Estimates, from a fitted model

# ML-estimated bulk modulus [GPa]; ML-estimated thermal conductivity κ [W/(m K)]; ML-estimated melting point [kelvins]
MnSi0.97Ge0.03, 166 7.7 1529
H6Be2Fe, 82 6.4 939
Hf0.97Ti0.03VF6, 60 3.26 1502
Pd8 Ti3, 193 23.9 1770
CeMo0.08Nb0.92O4, 129 2.44 2102
AuP0.98V0.02O4 [C2/c], 26.7 6.3 828
molybdenum(II) oxide, 228 27.9 1887
Mn3 Ni2 S8, 65 2.58 1142